Surrogate-model predictions

Calculations on a complex of carbon at a gallium site and an extra, interstitial gallium atom in wurtzite GaN with ML-estimated HSE06 yield an energy lowering upon pairing, C_Ga(+1) + Ga_i(+1) + e⁻ → C_Ga–Ga_i(+1) of 3.98 eV.